Values estimated by a neural network for known or invented materials (not first-principles results).

Calculations on the V_Sc defect in rhombohedral O3 Sc1 Tm1 [R3̄, no. 148] with ML-DFT-HSE06 (remark: further charges may be stable; 4f levels left out) yield a transition level above valence band (0/-1) of 1.3 eV. Calculations on a-B₂₀.₁Hf₁₈.₆O₄₉N₁₂.₃ with ML-r²SCAN+rVV10 (remark: a learned potential made the glass) yield a formation energy of -2.7 eV/atom. Calculations on SrNi5Sb2 [Immm] with ML-DFT-r2SCAN yield a predicted band gap of 0.0 eV. Calculations on Mg on Al's site in Al2S3 [I41/amd] with ML-r²SCAN with HSE06 band edges (remark: further charges may be stable) yield a transition level above valence band (0/-1) of 0.5 eV. With ML-DFT-r2SCAN, we obtain for amorphous SiO2/HfO2 with an oxide layer of 75% Al and 25% Ge (remark: a learned potential made the glass; this method failed a lab check; the HfO2 is largely crystalline) a threshold shift of 0.18 V. Calculations on HfSr on amorphous Al2O3 with 4.5 O/nm² between them with ML-DFT-r2SCAN (remark: a learned potential made the glass; this method failed a lab check) yield an effective work function of 3.1 eV. With ML-r²SCAN with HSE06's shift, we obtain for a-Al₂₅.₂Si₁₁Ca₄.₅O₄₉.₂N₁₀.₁ (remark: a learned potential made the glass; this method failed a lab check) a predicted Tauc gap of 5.4 eV. With ML-DFT-r2SCAN, we obtain for tetragonal Co4 Fe9 Si12 Zr2 [I4/mcm, no. 140] a mean linear thermal expansion at 300 K of 9 ppm/K. With ML-HSE06 + spin-orbit coupling, we obtain for the Ga₀.₂₅In₀.₇₅As/Mg₀.₅₆₂₅Hg₀.₄₃₇₅S heterojunction grown on InP(001) (remark: this method failed a lab check) a hole barrier from the first layer into the second of 1.4 eV. With an ML model of the study of adsorption in HSE06+D4 (starting from r²SCAN's structures), we obtain for the (100) face of monoclinic Ac1 Bi2 Pd2 [P2₁/m, no. 11] an adsorption energy of NH3 by HSE06+D4 of -0.9 eV. Calculations on amorphous Ge29Ga14Se57 with ML-r²SCAN+D3 (remark: a learned potential made the glass) yield a formation energy of -0.3 eV/atom. With ML-DFT-r2SCAN, we obtain for cubic Au2 Co1 Ge12 Ni3 V6 [Fm3̄m, no. 225] a bulk modulus of 134 GPa. With ML-r²SCAN+rVV10, we obtain for triclinic Cl2 N2 Sr1 [P1̄, no. 2] a mean electron effective mass of 2.1 m_e. With ML-DFT-r2SCAN, we obtain for an amorphous SiO₂–HfO₂ dielectric stack incorporating a layer of Mg–B–O with cation fractions of 75% Mg and 25% B (remark: a learned potential made the glass; this method failed a lab check; the HfO2 is largely crystalline) a threshold shift of -0.29 V. With ML-DFT-HSE06, we obtain for the (100) face of tetragonal Bi2 Cl1 Ge1 La1 O5 [P4̄2₁m, no. 113] (from the bulk band edges) an ionization energy of 5.4 eV. Calculations on titanium disilicide (001) [Fddd]/Gd₃GaO₆(110) with ML-r²SCAN+rVV10 with HSE06 band edges (remark: this method failed a lab check; 4f levels left out) yield an electron barrier of 1.6 eV.